{"formula": "Y2Zn7Ga", "sg": "P-4m2", "xc": "ML-DFT-r2SCAN", "interband imaginary permittivity ε″ at 3 eV": 14}
{"formula": "RuPd₂Cu₁₇Al₂Ca₆", "sg": "C2", "xc": "ML-DFT-r2SCAN", "interband imaginary permittivity ε″ at 3 eV": 8}
{"formula": "SnAgYb", "sg": "Cmm2", "xc": "ML-DFT-r2SCAN", "interband imaginary permittivity ε″ at 3 eV": 13}
{"formula": "CaLa2Ag6", "sg": "R-3c", "xc": "ML-DFT-r2SCAN", "interband imaginary permittivity ε″ at 3 eV": 5.5}
{"formula": "Sn₄Co₄YGe₂", "sg": "I-42m", "xc": "ML-DFT-r2SCAN", "interband imaginary permittivity ε″ at 3 eV": 20}
{"formula": "InHf₃B₂", "sg": "P6₃/mmc", "xc": "ML-DFT-r2SCAN", "interband imaginary permittivity ε″ at 3 eV": 12}
{"formula": "Rh₂In₁₂Cd₁₂MgNa₅", "sg": "I-4m2", "xc": "ML-DFT-r2SCAN", "interband imaginary permittivity ε″ at 3 eV": 10}
{"formula": "Ti₂Y₄SbTe₅S", "sg": "Pm", "xc": "ML-r2SCAN+rVV10", "interband imaginary permittivity ε″ at 3 eV": 9}
{"formula": "HfYbP₃", "sg": "P6₃/mmc", "xc": "ML-DFT-r2SCAN", "interband imaginary permittivity ε″ at 3 eV": 11}
{"formula": "YTe₂", "sg": "Pma2", "xc": "ML-r2SCAN+rVV10", "interband imaginary permittivity ε″ at 3 eV": 10}
{"formula": "In₅Cu₂Ge", "sg": "Pbam", "xc": "ML-DFT-r2SCAN", "interband imaginary permittivity ε″ at 3 eV": 8}
{"formula": "InLi₂Mg₂", "sg": "P4/mbm", "xc": "ML-DFT-r2SCAN", "interband imaginary permittivity ε″ at 3 eV": 6.2}